ZnSeO<sub>3</sub>·H<sub>2</sub>O (P2<sub>1</sub>/c) was studied in ML-r²SCAN+rVV10, where its splitting of the top two valence bands equals 0.00 eV.

C<sub>7</sub>H<sub>14</sub>N<sub>4</sub>OS (P-1) was studied in ML-DFT (r2SCAN), where its splitting of the top two valence bands equals 0.04 eV.

BaGeF<sub>6</sub> (Fm-3m) was studied in ML-DFT (r2SCAN), where its splitting of the top two valence bands equals 0.00 eV.

CdAu<sub>2</sub>SnSe<sub>3</sub>S (Cm) was studied in ML-r²SCAN+rVV10, where its splitting of the top two valence bands equals 0.09 eV.

Within ML-r²SCAN+rVV10, UH25C16S4N5O16 (I4/m, no. 87) is found to have a splitting of the top two valence bands of 0.06 eV.

Rb2AuBi (Cmcm) was studied in ML-r²SCAN+rVV10, where its splitting of the top two valence bands equals 0.37 eV.

KLiHfS<sub>3</sub> (P2<sub>1</sub>/m) was studied in ML-DFT (r2SCAN), where its splitting of the top two valence bands equals 0.02 eV.

BaLaAlO4 (P21/m) was studied in ML-DFT (r2SCAN), where its splitting of the top two valence bands equals 0.03 eV.

Zn<sub>3</sub>ZrS<sub>5</sub> (P31m) was studied in ML-r²SCAN+rVV10, where its splitting of the top two valence bands equals 0.01 eV.

Within ML-DFT (r2SCAN), LiCaP (P63/mmc) is found to have a splitting of the top two valence bands of 0.13 eV.

Within ML-DFT (r2SCAN), GaCoN<sub>2</sub> (P-6m2) is found to have a splitting of the top two valence bands of 0.05 eV.

Within ML-r²SCAN+rVV10, C<sub>6</sub>H<sub>16</sub>N<sub>6</sub>NiS<sub>2</sub> (P-1) is found to have a splitting of the top two valence bands of 0.20 eV.

Cs2RbMgBr5 (Immm) was studied in ML-r²SCAN+rVV10, where its splitting of the top two valence bands equals 0.02 eV.

LiSmP<sub>4</sub>O<sub>12</sub> (C2/c) was studied in ML-DFT (r2SCAN), where its splitting of the top two valence bands equals 0.00 eV.

Within ML-r²SCAN+rVV10, ordered TlIn<sub>0.5</sub>Ga<sub>0.5</sub>I<sub>2</sub> (P2/m) is found to have a splitting of the top two valence bands of 0.95 eV.

Within ML-DFT (r2SCAN), LiSc(CN<sub>2</sub>)<sub>2</sub> (Pbcn) is found to have a splitting of the top two valence bands of 0.01 eV.

Within ML-DFT (r2SCAN), AgPaSiS<sub>5</sub> (C2/c) is found to have a splitting of the top two valence bands of 0.08 eV.

Within ML-r²SCAN+rVV10, Al3As2Cl9O6F30 (Pmn21) is found to have a splitting of the top two valence bands of 0.00 eV.

KMgCoH<sub>6</sub> (F-43m) was studied in ML-DFT (r2SCAN), where its splitting of the top two valence bands equals 0.00 eV.

Ba<sub>2</sub>ZrO<sub>4</sub> (I4/mmm) was studied in ML-DFT (r2SCAN), where its splitting of the top two valence bands equals 0.03 eV.

Within ML-r²SCAN+rVV10, P<sub>2</sub>S<sub>7</sub> (P-1) is found to have a splitting of the top two valence bands of 0.05 eV.

Within ML-r²SCAN+rVV10, C<sub>4</sub>H<sub>5</sub>MnN<sub>2</sub>O<sub>4</sub>P (P2<sub>1</sub>/c) is found to have a splitting of the top two valence bands of 0.00 eV.

Within ML-DFT (r2SCAN), K<sub>2</sub>Sn<sub>5</sub>Se<sub>6</sub>S<sub>3</sub> (P1) is found to have a splitting of the top two valence bands of 0.32 eV.

CsSe (I4/mcm) was studied in ML-r²SCAN+rVV10, where its splitting of the top two valence bands equals 0.01 eV.